Surrogate-model predictions

Compound; Theory; Remark; W_sep [J/m2]
monoclinic CaGa4O7(100) covered by AlB2-type ThNi2(0001); ML-r²SCAN+rVV10; this method failed a lab check: work of separation; 2.6
orthorhombic ScAlO3(100) covered by cubic ZrO2(110); ML-r²SCAN+rVV10; -; 2.42
Re(0001) on Sn-ended Ti2SnC(0001) (211 MAX structure); ML-r²SCAN+rVV10; this method has passed no lab check, and failed one on pairs that react; 3.36
cubic Ir(111) covered by hexagonal MoP(10-10); ML-r²SCAN+rVV10; -; 4.25
WC-type ZrTe(11-20) covered by rutile-type IrO2(100); ML-r²SCAN+rVV10; -; 3.56
P42/mnm Ti2N(111) on P63/m Nb3S4(10-10); ML-r²SCAN+rVV10; -; 2.74
half-Heusler HoNiSb(110) covered by orthorhombic SrSn(111); ML-r²SCAN+rVV10; this method failed a lab check: work of separation; 1.34
orthorhombic RuAs2(101) covered by rhombohedral Ti8C5(01-12); ML-r²SCAN+rVV10; this method failed a lab check: work of separation; 3.42
cubic Sc3InN(100) covered by tetragonal MnIr(101); ML-r²SCAN+rVV10; -; 3.24
α-B6O(01-12) covered by B35 CoSn(10-10); ML-r²SCAN+rVV10; this method failed a lab check: work of separation; 2.81
Fm-3m Pd(111) on P4bm Ba2TiSi2O8(100); ML-r²SCAN+rVV10; this method failed a lab check: work of separation; 0.86
hexagonal ZrB2(11-20) covered by face-centered cubic Al(100); ML-r²SCAN+rVV10; -; 3.21
cubic TiNiSn(100) covered by face-centered cubic Rh(100); ML-r²SCAN+rVV10; this method failed a lab check: work of separation; 4.52
R-3m KYS2(10-14) on R-3c AlF3(10-14); ML-r²SCAN+rVV10; -; 0.72
Fm-3m K2SiF6(111) on P42/mnm TiO2(110); ML-r²SCAN+rVV10; -; 0.23
Im-3m W(110) on Ia-3 La2O3(110); ML-r²SCAN+rVV10; this method failed a lab check: work of separation; 1.38
tetragonal MgF2(100) covered by orthorhombic ZrSi(111); ML-r²SCAN+rVV10; this method failed a lab check: work of separation; 0.58
orthorhombic Sr2Ge(001) covered by tetragonal TiAl(101); ML-r²SCAN+rVV10; this method failed a lab check: work of separation; 1.49
tetragonal BaCu2O2(001) covered by rhombohedral NiCl2(0001); ML-r²SCAN+rVV10; -; 0.39
P63/mmc Er(0001) on R-3m RbLuS2(0001); ML-r²SCAN+rVV10; this method failed a lab check: work of separation; 0.27
orthorhombic Na2PtO2(011) covered by cementite-type Cr3C(001); ML-r²SCAN+rVV10; this method failed a lab check: work of separation; 1.85
thortveitite-structured Y2Si2O7(110)–Sc(0001) interface; ML-r²SCAN+rVV10; this method failed a lab check: a work of adhesion's change between two substrates; 1.66
orthorhombic SrZrO3(010) covered by L12-ordered CuAu3(100); ML-r²SCAN+rVV10; this method failed a lab check: work of separation; 1.42
Cmcm ScSi(111) on R-3m MoB2(10-11); ML-r²SCAN+rVV10; -; 3.16